# Approximate values from a learned model for possibly hypothetical materials

triclinic plutonium ditelluride (PuTe2) (P1) | ML-r2SCAN+rVV10 | estimated E_g 0.00 eV
orthorhombic LaErO3 (Pnma), neutral La monovacancy, μ_La at the La-rich limit | ML-r²SCAN | defect formation enthalpy ΔH_f 12.85 eV
Pnma Mg2SiO4(010) on Fd-3m ZnGa2O4(100) | ML-r2SCAN+rVV10 (remark: this method failed a lab check) | work of separation per unit area 2.57 J/m2
β-Al0.75In0.5Ga0.75O3/β-Al0.25In0.25Ga1.5O3 heterostructure, pseudomorphic on β-Ga2O3(010) | an ML model of a dielectric-dependent hybrid with spin–orbit coupling (remark: this method failed a lab check) | VBM of the first layer relative to the second layer 0.03 eV
triclinic Al4V2Fe4O15 (P-1) | ML-r²SCAN | effective hole mass 17.1 mₑ
cubic Ca4IrIn (F-43m) | ML-r²SCAN (remark: without LO-TO splitting) | top zone-centre optical mode 215 cm^-1
Sr2MoO5 (Pna21), (110) surface | ML-r²SCAN | surface energy γ 0.67 J/m2
tetragonal Fe4Pd (I4/mmm) | ML-r2SCAN, quasi-harmonic to first order | r²SCAN orientation-averaged coefficient of linear thermal expansion at 300 K 11.9 10⁻⁶/K
CoSnNbO6 (Pnc2), (010) surface | ML-r²SCAN | ionization potential (IP) 7.14 eV
Al5SnPt3Rh3 (C2) | ML-r²SCAN | ω_p 3.98 eV
LiNbO2 (I4/mmm) | ML-r²SCAN | estimated E_g 0.88 eV
Tl3PS3 (R3m), (01-12) surface | ML-r2SCAN+rVV10 | surface energy γ 0.32 J/m2
Mn4Nb4SiC4 (P2) | ML-r²SCAN | modulus of rigidity 112 GPa
MgZr2Pt2 (P63/mmc) | ML-r²SCAN | average linear thermal expansion coefficient at 300 K 9.2 10⁻⁶/K
hexagonal Ca4SrRu3O12 (P6_3mc) | ML-r²SCAN | formation enthalpy -2.25 eV per atom
rhombohedral CaRh2SnO6 (R3) | ML-HSE06 | estimated E_g 2.76 eV
tetragonal zinc diarsenide (ZnAs2) (P4_32_12), S substitutional on As, under the most favorable growth conditions for the defect | ML-r2SCAN with HSE06 band edges (remark: further charges may be stable) | formation energy ΔE_f with the Fermi level at the center of the bandgap 1.57 eV
triclinic C36H42O2 (P-1) | ML-r²SCAN | optical dielectric constant calculated with r2SCAN 2.91
Pd2TaO5N (I41md) | ML-HSE06 | estimated E_g 1.12 eV
fcc platinum, Si at infinite dilution | ML-r²SCAN | impurity solution energy relative to its pure element -1.40 eV
trigonal Rb2NbF6 (P-3m1), Rb-on-Nb antisite defect | ML-r2SCAN with HSE06 band edges (remark: further charges may be stable) | charge-state transition level (0/−) referenced to the VBM 1.20 eV
Mg5Zr4 (I4/mmm) | ML-r²SCAN | bulk modulus B_0 59 GPa
amorphous Al63Si30Co7 oxide | ML-r2SCAN with HSE06's shift (remark: a learned potential made the glass; this method failed a lab check) | estimated Tauc-plot optical bandgap 4.85 eV
orthorhombic BaPtS2 (Cmcm) | ML-r²SCAN | estimated E_g 0.34 eV